# Approximate values from a learned model for possibly hypothetical materials

Calculations on the (001) surface of Tl₃BS₃ in P2₁/m, monoclinic (from the bulk band edges) with ML-HSE06 hybrid DFT yield an ionization potential of 4.74 eV.

With ML-HSE06 on a learned potential's paths, we obtain for Zn migration by the vacancy mechanism in Cd3ZnS4 in I-42m (charge: 2, path: the easiest) a migration energy barrier of 1.50 eV.

Calculations on Sn₄₃Ge₅Te₃₇S₁₅ glass (at.%) with ML-r²SCAN+rVV10 (remark: a learned potential made the glass) yield a formation energy of -0.13 eV/atom.

Calculations on the (110) surface of MgGa2SiAs4 in P2221 with ML-r²SCAN+rVV10 yield a surface energy γ of 0.81 J/m^2.

Calculations on the (103) surface of TbAl₂Ga₂ in I4/mmm, tetragonal with ML-r2SCAN meta-GGA yield a work function of 4.12 eV.

Calculations on Ta₂O₅–Sc₂O₃ glass (52 mol% Ta₂O₅, 48 mol% Sc₂O₃) with ML-r²SCAN+rVV10 (remark: a learned potential made the glass) yield a formation energy of -3.38 eV/atom.

Calculations on Al₀.₆₄Si₀.₃₆O₀.₈₁N₀.₅₈ glass with ML-r²SCAN+rVV10 (remark: a learned potential made the glass) yield a tensile modulus of 180 GPa.

With ML-r²SCAN+rVV10 with HSE06 band edges, we obtain for an Ag (001) coating on SrF₂ (110) an n-type SBH of 4.03 eV.